Estimates for ideal, clean interfaces

| compound | functional | remark | work of separation [J m-2] |
|---|---|---|---|
| trigonal SiO2(01-11) covered by Ni(100) | ML-r²SCAN+rVV10 | this method failed a lab check: work of separation | 2.04 |
| Pt3Sn(111) on ZrO2(001) (baddeleyite structure) | ML-r²SCAN+rVV10 | this method failed a lab check: a work of adhesion's change between two substrates | 1.16 |
| ZnTiO3(10-14) covered by PtCoO2(0001) | ML-r²SCAN+rVV10 | this method failed a lab check: work of separation | 2.61 |
| RbF(100) covered by Mo2N(101) | ML-r²SCAN+rVV10 | this method failed a lab check: work of separation | 0.79 |
| Au(111) covered by SrSn(111) | ML-r²SCAN+rVV10 | - | 1.77 |
| Si2CN4(100) covered by ScNi2(111) | ML-r²SCAN+rVV10 | this method failed a lab check: work of separation | 2.05 |
| Pm-3m LaSn3(100) on Fm-3m LaSb(100) | ML-r²SCAN+rVV10 | - | 1.41 |
| Ca(110) covered by YGe3(021) | ML-r²SCAN+rVV10 | - | 2.02 |
| CdAs2O6(10-10) covered by NbO(100) | ML-r²SCAN+rVV10 | this method failed a lab check: work of separation | 4.67 |
| Fm-3m ZrC(100) on Fm-3m ThP(100) | ML-r²SCAN+rVV10 | - | 1.3 |
| Cu2ZnGeSe4(001) covered by orthorhombic SrZrO3(001) | ML-r²SCAN+rVV10 | - | 0.7 |
| NbSe2(0001) covered by PtGe2(110) | ML-r²SCAN+rVV10 | - | 0.6 |
| Fm-3m YSe(100) on Pnma SrZrO3(010) | ML-r²SCAN+rVV10 | this method failed a lab check: work of separation | 1.39 |
| InP(110) covered by Mn5Ge3(10-10) | ML-r²SCAN+rVV10 | this method failed a lab check: work of separation | 1.39 |
| ZrW2(100) covered by ZrSi(010) | ML-r²SCAN+rVV10 | - | 4.45 |
| CaZn2P2(0001) covered by rhombohedral InSe(0001) | ML-r²SCAN+rVV10 | - | 0.45 |